Cs2Mg2Sc2FeS7 (Cmcm) by ML-r2SCAN+rVV10 → enthalpy of formation -1.71 eV per atom
amorphous Ti55Hf38Ge7 oxide by ML-r2SCAN+rVV10 (remark: a learned potential made the glass) → ρ 6.17 g/cm3
interface between Ti3Ga and Ga2AsSb(110) by ML-r2SCAN with HSE06 band edges (remark: this method failed a lab check) → electron injection barrier 0.00 eV
CdSnSb2 (I-42d) by ML-r2SCAN+rVV10 → isotopically pure average lattice thermal conductivity at 300 K (r2SCAN, BTE) 5.2 W/m-K
amorphous Si83Ta9Ge8 oxide by ML-r2SCAN+rVV10 (remark: a learned potential made the glass) → ρ 2.79 g/cm3
LuTh7Sb4Pd8 (Pm), (111) surface by ML-r2SCAN → surface energy 1.19 J m-2
LaAlS3 (Pnma), (110) surface by ML-r2SCAN → surface energy 0.64 J m-2
Rb3LaF6 (C2/m, no. 12), F-site vacancy by ML-r2SCAN with HSE06 band edges (remark: further charges may be stable) → (0/+1) charge transition level above the VBM 6.55 eV
calcium sulfate (Cmcm, no. 63), (001) surface, from the bulk band edges by ML-HSE06 → VBM depth below vacuum 8.58 eV
interface between WIr and Si(110) by ML-r2SCAN with HSE06 band edges (remark: this method failed a lab check) → electron injection barrier 0.59 eV
Zr2TiSiO8 (R-3, no. 148), Ti interstitial by ML-HSE06 (remark: further charges may be stable) → (0/+1) charge transition level above the VBM 4.20 eV
ordered ZnTe0.5Se0.5 (P3m1, no. 156), substitutional In on the Zn site, under the most favorable growth conditions for the defect by ML-r2SCAN+rVV10 with HSE06 band edges (remark: further charges may be stable) → defect formation energy at mid-gap 0.22 eV
PtSc on amorphous ZrO2 by ML-r2SCAN (remark: a learned potential made the glass; this method failed a lab check) → WF_eff 3.67 eV
strontium pyrotantalate (Cmcm, no. 63), (010) surface, from the bulk band edges by ML-HSE06 → VBM depth below vacuum 7.69 eV
Cs3NbPo4 (I-43m, no. 217) by ML-r2SCAN+rVV10 → electron effective mass 0.98 m_e
Mg2Rh2O5 (Pna21, no. 33), (110) surface by ML-r2SCAN+U → VBM depth below vacuum 4.47 eV